Ho deposited on ZnO (0001̄) by ML-r2SCAN with HSE06 band edges (remark: this method failed a lab check; 4f levels left out) => n-type SBH -0.10 eV
Pt₂Ga₃ deposited on Cd₂SeTe (110) by ML-r2SCAN with HSE06 band edges (remark: this method failed a lab check) => n-type SBH 0.00 eV
WIr₃ deposited on CdSe (0001) by ML-r2SCAN with HSE06 band edges (remark: this method failed a lab check) => n-type SBH -0.28 eV
Re₃B deposited on diamond (110) by ML-r2SCAN with HSE06 band edges (remark: this method failed a lab check) => n-type SBH 4.35 eV
ZrB₁₂ deposited on Si (100), with segregated Er by ML-r2SCAN with HSE06 band edges (remark: this method failed a lab check; 4f levels left out) => n-type SBH 0.21 eV
ZrIr₃ deposited on GaSb (100) by ML-r2SCAN with HSE06 band edges (remark: this method failed a lab check) => n-type SBH 0.41 eV
Pt2Ge on ZnO(000-1) by ML-r2SCAN with HSE06 band edges (remark: this method failed a lab check) => n-type SBH 0.28 eV
HfNi₂Ga deposited on GaAs (100) by ML-r2SCAN with HSE06 band edges (remark: this method failed a lab check) => n-type SBH 0.52 eV
Hf₅Si₃ deposited on Si (111), with segregated Ir by ML-r2SCAN with HSE06 band edges (remark: this method failed a lab check) => n-type SBH 0.47 eV
Pt₅Ga₃ deposited on In₂AsP (110) by ML-r2SCAN with HSE06 band edges (remark: this method failed a lab check) => n-type SBH -0.03 eV
PdIn deposited on Si (100), with segregated Ir by ML-r2SCAN with HSE06 band edges (remark: this method failed a lab check) => n-type SBH 0.63 eV
TaIr deposited on AlGaN₂ (0001) by ML-r2SCAN with HSE06 band edges (remark: this method failed a lab check) => n-type SBH 1.75 eV
YPt₃ deposited on Ga₂AsP (001) by ML-r2SCAN with HSE06 band edges (remark: this method failed a lab check) => n-type SBH 1.03 eV
V2Ga5 on InAlAs2(110) by ML-r2SCAN with HSE06 band edges (remark: this method failed a lab check) => n-type SBH 0.55 eV
TaAl₃ deposited on SiGe (110) by ML-r2SCAN with HSE06 band edges (remark: this method failed a lab check) => n-type SBH 0.61 eV
MoNi₃ deposited on diamond (111) by ML-r2SCAN with HSE06 band edges (remark: this method failed a lab check) => n-type SBH 4.31 eV
V₃Ir deposited on AlN (0001̄) by ML-r2SCAN with HSE06 band edges (remark: this method failed a lab check) => n-type SBH 2.38 eV
TiCu2Al on In2AsP(110) by ML-r2SCAN with HSE06 band edges (remark: this method failed a lab check) => n-type SBH -0.21 eV
WB₂ deposited on InP (100) by ML-r2SCAN with HSE06 band edges (remark: this method failed a lab check) => n-type SBH 0.27 eV
PdGe deposited on 4H-SiC (0001) by ML-r2SCAN with HSE06 band edges (remark: this method failed a lab check) => n-type SBH 1.60 eV
Zr₂Rh deposited on Cd₂SeTe (001) by ML-r2SCAN with HSE06 band edges (remark: this method failed a lab check) => n-type SBH -0.11 eV
VIr₃ deposited on c-BN (001) by ML-r2SCAN with HSE06 band edges (remark: this method failed a lab check) => n-type SBH 3.56 eV
La₂Ni₃ deposited on GaN (0001) by ML-r2SCAN with HSE06 band edges (remark: this method failed a lab check) => n-type SBH 0.61 eV
Mo3Ge on β-Ga2O3(100) by ML-r2SCAN with HSE06 band edges (remark: this method failed a lab check) => n-type SBH 0.45 eV